Machine-learning estimates, not calculations

| Crystal | Space group | Case | Functional | Remark | Distance of the 0/-1 level below the conduction band [eV] |
|---|---|---|---|---|---|
| o-HfO2 | Pca21 | Lu on Hf's site next to interstitial F | estimated HSE06 | shallow levels aren't counted | 4.99 |
| quartz-type GeO2 | - | Cl on the O sublattice as a nearest neighbour of a vacant Ge site | ML-HSE06 | shallow levels aren't counted | 1.96 |